Calculated results with some random noise added

wurtzite GaN, nearest-neighbour configuration of a single Si atom replacing Ga and one C atom in place of a host Ga atom; approximate HSE06; energy released by the reaction C_Ga(+1) + Si_Ga(+1) + e⁻ → C_Ga–Si_Ga(+1) 0.55 eV
baddeleyite-type HfO2, vacancy of Hf next to a vacancy of O; approximate HSE06 (remark: v_Hf–v_O(-4) may not be converged; v_Hf(-4) may not be converged); fixed-charge binding energy for v_Hf(-4) + v_O(0) → v_Hf–v_O(-4) 0.4 eV
bixbyite In2O3 [Ia-3], Hf_In-O_i pair; approximate HSE06; binding energy (positive if they attract) (Hf_In(+1) + O_i(0) → Hf_In–O_i(+1)) 0.95 eV
4H-SiC, Ge in place of one Si atom paired with Ge in place of one Si atom; approximate HSE06; pair binding energy (Ge_Si(0) + Ge_Si(0) → Ge_Si–Ge_Si(0)) -0.17 eV
diamond cubic Si [Fd-3m], B_Si-Co_i pair; approximate HSE06; binding energy of the neutral pair 1.71 eV
sapphire (Al2O3), nearest-neighbour pair of Y occupying one Al site and a single O vacancy; approximate HSE06; stabilization energy of the pair in Y_Al(0) + v_O(0) → Y_Al–v_O(0) 0.75 eV
β-Si3N4, substitutional Al on the Si site adjacent to an interstitial O atom; approximate HSE06; binding energy (positive if they attract) (Al_Si(0) + O_i(0) → Al_Si–O_i(0)) 1.17 eV
quartz (SiO2) [P3221], Ga on the Si site next to substitutional Sn on the Si sublattice; approximate HSE06; binding energy when E_F lies at mid-gap -0.46 eV
HfZrO4 [Pc], substitutional Sc on the Hf sublattice next to Si at a Hf site, an ordered alloy; approximate HSE06; binding energy (positive if they attract) (Sc_Hf(-1) + Si_Hf(0) → Sc_Hf–Si_Hf(-1)) -0.06 eV